Surrogate-model predictions

At the ML-predicted r²SCAN+rVV10 level, a Sr (0001) [P6_3/mmc]/NaN3 (11-20) [R-3m] junction (remark: this method failed a lab check: work of separation) shows a work of separation of 0.51 J/m².

According to ML-predicted r²SCAN+rVV10, Hf(0001) on N-ended Ti3AlN(111) (antiperovskite structure) (remark: this method has passed no lab check, and failed one on pairs that react) has a work of separation of 4.19 J/m².

According to ML-predicted r²SCAN+rVV10, a TaRu (110) [P4/mmm]/Co2Si (100) [Pnma] junction has a work of separation of 5.21 J/m².

According to ML-predicted r²SCAN+rVV10, a LaRu2 (100) [Fd-3m]/Pt2Si (112) [I4/mmm] junction has a work of separation of 3.24 J/m².

According to ML-predicted r²SCAN+rVV10, Fm-3m Cu(110) on P63/mmc MoS2(0001) (remark: this method failed a lab check: work of separation) has a work of separation of 1.16 J/m².

At the ML-predicted r²SCAN+rVV10 level, a ZrTe (10-10) [P-6m2]/Pd20Te7 (01-12) [R-3] junction shows a work of separation of 1.15 J/m².

At the ML-predicted r²SCAN+rVV10 level, a ScNi2 (111) [Fd-3m]/TaO2 (100) [P4_2/mnm] junction shows a work of separation of 2.61 J/m².

According to ML-predicted r²SCAN+rVV10, a Co2AlSi2 (11-20) [P-3m1]/Ta2GaC (0001) [P6_3/mmc] junction has a work of separation of 4.69 J/m².